Surrogate-model predictions

crystal	method	remark	work of separation [J/m²]
Pm-3m TbHg(100) on Fm-3m LaTe(100)	ML-r2SCAN+rVV10	-	1.5
IrGe4 (0001) (P3_121) on a Cr3C (010) (Pnma) substrate	ML-r2SCAN+rVV10	-	4.3
ZrGe2 (010) (Cmcm) on a Li2PdO2 (001) (Immm) substrate	ML-r2SCAN+rVV10	this method failed a lab check: work of separation	2
LuPd (110) (Pm-3m) on a Cu6Sn5 (110) (C2/c) substrate	ML-r2SCAN+rVV10	-	2.5
TiAl3 (101) (I4/mmm) on a CoSn (0001) (P6/mmm) substrate	ML-r2SCAN+rVV10	-	4
NiSi (001) (Pnma) on a LuPd (100) (Pm-3m) substrate	ML-r2SCAN+rVV10	-	3.5
Fm-3m Pd(111) on P-3m1 Ti2O(01-11)	ML-r2SCAN+rVV10	-	4.6
YMg (111) (Pm-3m) on an InSb (100) (F-43m) substrate	ML-r2SCAN+rVV10	this method failed a lab check: work of separation	2.5
LaPt2 (111) (Fd-3m) on a Zn (0001) (P6_3/mmc) substrate	ML-r2SCAN+rVV10	-	2.2
B13C2 (01-12) (R-3m) on an AlN (11-20) (P6_3mc) substrate	ML-r2SCAN+rVV10	this method failed a lab check: work of separation	3.3
P4/mmm FeNi(001) on Fd-3m MgCu2(100)	ML-r2SCAN+rVV10	-	3
TaS3 (10-1) (P2_1/m) on a Pd20Te7 (11-20) (R-3) substrate	ML-r2SCAN+rVV10	-	0.7
MoO2 (10-1) (P2_1/c) on a ZnS (110) (F-43m) substrate	ML-r2SCAN+rVV10	this method failed a lab check: work of separation	0.3
YSi2 (001) (I4_1/amd) on an IrP3 (100) (Im-3) substrate	ML-r2SCAN+rVV10	this method failed a lab check: work of separation	2
Ti3InN (111) (Pm-3m) on a Na (100) (Im-3m) substrate	ML-r2SCAN+rVV10	-	1.1
P4/mmm CuAu(110) on P213 PdGa(111)	ML-r2SCAN+rVV10	-	2.7
V (111) (Im-3m) on a Mg (0001) (P6_3/mmc) substrate	ML-r2SCAN+rVV10	-	2.5
MgGeN2 (100) (Pna2_1) on a BaAu2O4 (100) (I4_1/a) substrate	ML-r2SCAN+rVV10	-	2.4
CoAl (100) (Pm-3m) on a Ni3Se2 (10-11) (R32) substrate	ML-r2SCAN+rVV10	-	3.2
Cmcm TaB(111) on Ibam V6Si5(011)	ML-r2SCAN+rVV10	-	4
Ni2In3 (0001) (P-3m1) on a Sb2Te3 (0001) (R-3m) substrate	ML-r2SCAN+rVV10	this method failed a lab check: work of separation	0.8
ScPdSb (110) (F-43m) on a Cu2CdSnTe4 (101) (I-42m) substrate	ML-r2SCAN+rVV10	-	1.4
MgS (100) (Fm-3m) on an Al2O3 (100) (C2/m) substrate	ML-r2SCAN+rVV10	-	0.3
Ru (10-10) (P6_3/mmc) on a RbAlF4 (001) (P4/mbm) substrate	ML-r2SCAN+rVV10	this method failed a lab check: work of separation	0.3